Estimated by a model fitted to DFT

Crystal & Symmetry & Case & Method & Remark & Result \\
\hline
silicon & - & vacancy of Si next to interstitial Fe & surrogate HSE06 & shallow levels aren't counted & ε(0/-1) − E_V 0.81 eV \\
alpha-quartz SiO2 & P3221 & S_O substitution paired with Te replacing an O atom & ML-predicted HSE06 & shallow levels aren't counted & CBM-referenced depth of ε(+1/0) 5.38 eV \\
3C-SiC & - & Be on C's site next to N on Si's site & ML-estimated HSE06 & - & neutral-state association energy 3.92 eV \\
monoclinic HfO2 & P21/c & nearest-neighbor pair of a Cu atom at an interstitial site and Hf replacing an O atom & ML-HSE06 & shallow levels aren't counted & -1/-2 thermodynamic level below the CBM 0.51 eV \\
m-ZrO$_{2}$ & - & chlorine interstitial defect complexed with a vanadium interstitial defect & ML-predicted HSE06 hybrid DFT & - & binding energy (positive if they attract) (Cl_i(0) + vanadium_i(+2) → Cl_i–vanadium_i(+2)) 0.52 eV \\
beta-Ga2O3 & C2/m & Sr occupying one Ga site as a nearest neighbour of Sn substituting for Ga & ML-predicted HSE06 & - & fixed-charge binding energy (q = 0) 0.37 eV \\
zinc-blende InP & - & C occupying one P site paired with the Na_In substitutional defect at nearest-neighbour distance & estimated HSE06 & - & binding energy (positive if they attract) (between neutral defects) 0.78 eV \\
wurtzite AlN & - & nearest-neighbor pair of Mg at an Al site and Ag at an Al site & ML-HSE06 & - & complex binding energy for total charge 0 0.43 eV \\
wurtzite GaN & P63mc & single F atom replacing N immediately neighbouring the Ba-on-Ga substitution & surrogate HSE06 & shallow levels aren't counted & (+1/-1) level measured from the valence band maximum 3.01 eV \\
cubic diamond (C) & - & one Ag atom in place of a host C atom and the S_C substitutional defect on neighbouring sites & ML-predicted HSE06 & - & reaction energy gain for Ag_C(-2) + S_C(+1) → Ag_C–S_C(-1) 5.29 eV \\
beta-Si3N4 & - & H interstitial beside Na substituting for Si & estimated HSE06 & - & binding energy with the Fermi level at mid-gap 3.24 eV \\
α-Al2O3 & - & La on Al's site next to Mo on Al's site & surrogate HSE06 & - & reaction energy gain for La_Al(0) + Mo_Al(+2) → La_Al–Mo_Al(+2) 0.34 eV \\
α-quartz GeO2 & P3121 & Be_Ge substitutional defect directly beside a vacant O site & ML-estimated HSE06 & - & energy lowering upon pairing, Be_Ge(-2) + v_O(0) → Be_Ge–v_O(-2) 0.34 eV \\
Ge & Fd-3m & Pd migration by the interstitial mechanism, diamond-cubic, charge +1 & ML-estimated r2SCAN & - & migration barrier 0.14 eV \\
CuAu-type InGaAs2 & - & complex of a vacant indium site and a nitrogen interstitial, an ordered alloy & ML-HSE06 & shallow levels aren't counted & ε(0/-1) referenced to the valence band edge 0.37 eV \\
La2O3 & P-3m1 & Pd atom at an interstitial site with charge +2, hexagonal & ML-r2SCAN & - & kinetic barrier to long-range diffusion 1.49 eV \\